Rough figures, taken from calculations and perturbed at random.

Result for MgY on BeTe(001) (remark: this method failed its lab check), approximate r2SCAN with HSE06 band edges level, E_F − E_v at the interface: 1.75 eV.
With approximate r2SCAN, the lowest obtained energy ΔE_min at 4.52 Å defect spacing and charge +1, measured from the closest-pair configuration for the Al_Si-Se_Si complex in c-Si is 0.81 eV.
At the approximate r2SCAN+rVV10 with HSE06 band edges level, the E_c(YN) - E_c(Ga2O3) for Fm-3m YN(100) on R-3c Ga2O3(10-11) is about -0.56 eV.
For the N_O-N_O complex in HfO2 (Pca2_1), we find the approximate HSE06 (1+/2-) level's depth below the conduction band minimum to be about 3.40 eV.
Approximate HSE06 puts the binding energy of the complex (energy cost of separating the pair) for (F_C-Vac_C)^{1+} formed from F_C^{1+} + Vac_C^{0} for F on C's site next to a vacancy of C in 4H-SiC (P63mc) at 1.71 eV.
Entry for the O-segregated Σ5(210) boundary in Rh (interstitial position 1): approximate LDA (VASP, on a learned potential's structure) segregation energy normalised per defect = -1.80 eV.
For germanium nitride (10-10) (P31c) with an indium(101) (I4/mmm) overlayer (remark: this method failed a lab check: a barrier's change between two metals on one substrate), the approximate r2SCAN+rVV10 with HSE06 band edges E_c − E_F at the interface is about 2.20 eV.
For the N-terminated ε-TaN-type tantalum nitride (11−21)/thallium(0001) interface, the approximate r2SCAN+rVV10 reversible work per unit area to separate the interface into two free surfaces is 1.4 J/m2.
